Ca<sub>3</sub>La<sub>2</sub>YO<sub>9</sub> (#5) was studied in ML-r²SCAN+U and HSE06, where its maximum effective transverse piezoelectric coefficient e<sub>31</sub>,f equals 0.4 C m⁻². Within ML-r²SCAN+rVV10 and r²SCAN, CdZnSiSe<sub>4</sub> (#82) is found to have a maximum effective transverse piezoelectric coefficient e<sub>31</sub>,f of 0.20 C m⁻².